Estimated by a model fitted to DFT

1. Fm-3m Pd(110) on Fm-3m Tl2PtCl6(110): surrogate r2SCAN+rVV10 (remark: this method failed a lab check: work of separation) interfacial work of separation 1.02 J m-2
2. Im-3m V(100) on P-3m1 MgAl2C2(0001): surrogate r2SCAN+rVV10 (remark: this method failed a lab check: work of separation) interfacial work of separation 2.81 J m-2
3. P-3m1 PtTe2(0001) on Fm-3m Ag(111): surrogate r2SCAN+rVV10 interfacial work of separation 1.08 J m-2
4. NbIr(100) [P4/mmm]/As₂Se₃(010) [P2₁/c] junction: surrogate r2SCAN+rVV10 (remark: this method failed a lab check: work of separation) interfacial work of separation 2.65 J m-2
5. CuZn(110) deposited on CaZrO₃(001) (orthorhombic perovskite structure): surrogate r2SCAN+rVV10 (remark: this method failed a lab check: a work of adhesion's change between two substrates) interfacial work of separation 0.99 J m-2
6. Ti(0001) [P6₃/mmc]/Fe₃Al₂Si₄(010) [Cmcm] junction: surrogate r2SCAN+rVV10 interfacial work of separation 4.04 J m-2
7. Ni(110) [Fm3̄m]/Nb₃Sn(110) [Pm3̄n] junction: surrogate r2SCAN+rVV10 interfacial work of separation 4.76 J m-2
8. TiC(100) [Fm3̄m]/TiSi(110) [Pnma] junction: surrogate r2SCAN+rVV10 interfacial work of separation 2.2 J m-2
9. P63/mmc YCuO2(10-10) on Immm K2PtS2(011): surrogate r2SCAN+rVV10 interfacial work of separation 0.59 J m-2
10. CaTi₂O₄(010) [Cmcm]/P(010) [Cmce] junction: surrogate r2SCAN+rVV10 (remark: this method failed a lab check: work of separation) interfacial work of separation 0.75 J m-2
11. MoTe₂(001) [P2₁/m]/Cr₃C(001) [Pnma] junction: surrogate r2SCAN+rVV10 interfacial work of separation 2.07 J m-2
12. Pd₇Se₂(100) [P2₁/c]/SrMnO₃(111) [Pm3̄m] junction: surrogate r2SCAN+rVV10 (remark: this method failed a lab check: work of separation) interfacial work of separation 1.77 J m-2